Surrogate-model predictions

With ML-predicted r2SCAN+rVV10, we obtain for ZnSnP2(110) on a MgGeO3(110) substrate a work of separation (WoS) of 0.6 J/m^2.
Calculations on Al(100) on a CdBr2(0001) [4H polytype] substrate with ML-predicted r2SCAN+rVV10 (remark: this method failed a lab check: work of separation) yield a work of separation (WoS) of 0.23 J/m^2.
Calculations on GeSb2Te4(0001) on a HfSe2(0001) substrate with ML-predicted r2SCAN+rVV10 yield a work of separation (WoS) of 0.23 J/m^2.
Calculations on Os(0001) on Ti-ended Ti2AlN(0001) (211 MAX structure) with ML-predicted r2SCAN+rVV10 (remark: this method has passed no lab check, and failed one on pairs that react) yield an interfacial cleavage energy of 5.99 J/m^2.